# Estimates from a network trained on simulations for known or invented materials

| compound | functional | remark | electron barrier from the first layer into the second [eV] |
|---|---|---|---|
| junction between CaZrO3 and BaTiO3, pseudomorphic on BaHf0.5Sn0.5O3(001) | an ML model of a dielectric-dependent hybrid + spin-orbit coupling | this method failed a lab check | -2.20 |
| junction between BaHf0.5Ti0.5O3 and LaScO3, pseudomorphic on BaSnO3(001) | an ML model of a dielectric-dependent hybrid + spin-orbit coupling | this method failed a lab check | 1.89 |
| junction between PbSnO3 and SrZr0.25Sn0.75O3, pseudomorphic on Ca0.5Pb0.5Zr0.75Ti0.25O3(001) | an ML model of a dielectric-dependent hybrid + spin-orbit coupling | this method failed a lab check | 1.29 |
| LaSc0.5Lu0.5O3/Ba0.5Sr0.5TiO3 on Sr0.5Pb0.5SnO3(001) | an ML model of a dielectric-dependent hybrid + spin-orbit coupling | this method failed a lab check | -3.07 |
| junction between SrZr0.75Sn0.25O3 and NaNbO3, pseudomorphic on K0.5Ag0.5TaO3(001) | an ML model of a dielectric-dependent hybrid + spin-orbit coupling | this method failed a lab check | -2.62 |
| junction between Ba0.5Ca0.5Hf0.25Ti0.75O3 and K0.5Na0.5NbO3, pseudomorphic on K0.5Na0.5TaO3(001) | an ML model of a dielectric-dependent hybrid + spin-orbit coupling | this method failed a lab check | -0.54 |
| junction between Ba0.5Pb0.5Zr0.25Hf0.75O3 and BaSnO3, pseudomorphic on KNbO3(001) | an ML model of a dielectric-dependent hybrid + spin-orbit coupling | this method failed a lab check | -1.42 |
| junction between β-Al0.5In0.25Ga1.25O3 and β-Al1.5In0.25Ga0.25O3, pseudomorphic on β-Al0.25In0.25Ga1.5O3(010) | an ML model of a dielectric-dependent hybrid + spin-orbit coupling | this method failed a lab check | 0.72 |